Estimates for ideal, clean interfaces

- C2/m Ni3Sn4(100) on Pm-3m HoRh(110): ML-predicted r²SCAN+rVV10 work of separation 2.74 J/m²
- film of Fd-3m silicon (111) on C2/c bismuth dioxide (111): ML-predicted r²SCAN+rVV10 work of separation 5.3 J/m²
- Pnma Ni2Ge(001) on Pnma IrSi(101): ML-predicted r²SCAN+rVV10 work of separation 3.61 J/m²
- P-62m Pd2Si(10-10) on P3121 BiPO4(10-10): ML-predicted r²SCAN+rVV10 (remark: this method failed a lab check: work of separation) work of separation 1.07 J/m²